CdZrO3 (space group I4/m); ML-r²SCAN; electronic permittivity by r2SCAN: 3.88
HfSe₃ homobilayer; ML-r2SCAN+rVV10 (remark: this method failed a lab check); work of separation: 0.339 J/m²
YCoO₄ (space group I4₁/a); ML-HSE06; electronic permittivity: 5.96
Ti₂Zn₃B₄ (space group C2/m); ML-r2SCAN, quasi-harmonic to first order; mean linear thermal expansion at 300 K by r2SCAN: 10.2 10⁻⁶/K
monolayer SnSe on Co(0001); ML-r2SCAN+rVV10 with HSE06 band edges (remark: this method failed a lab check); electron barrier: 0.72 eV
C₁₆H₁₂O₂S₂ (space group P2₁/c); ML-r2SCAN+rVV10; formation energy: -0.07 eV/atom
RbHoS₂(112̄0) (R3̄m)/MgTe₂(110) (Pa3̄) interface, fit 2; ML-r2SCAN+rVV10 with HSE06 band edges (remark: 4f levels left out); valence offset (film less substrate): -0.95 eV
Al(111) bonded to B-type pentoxide-type Nb₂O₅(110); ML-r2SCAN+rVV10 (remark: this method failed a lab check); work of separation: 1.14 J/m²
VCuO₂ (space group P6₃/mmc), point defect Hᵢ, in the growth that favours it most; ML-r2SCAN with HSE06 band edges (remark: further charges may be stable); formation energy with Fermi level in mid gap: 1.60 eV
Ge₄Se₉ (space group Pca2₁), point defect N_Se, in the growth that favours it most; ML-r2SCAN+rVV10 with HSE06 band edges (remark: further charges may be stable); formation energy with Fermi level in mid gap: 2.73 eV
MgFeGa (space group P4₁22); ML-r²SCAN; plasma frequency: 2.04 eV
Li2Ti5N6 (space group R-3m); ML-r²SCAN; formation energy: -1.70 eV/atom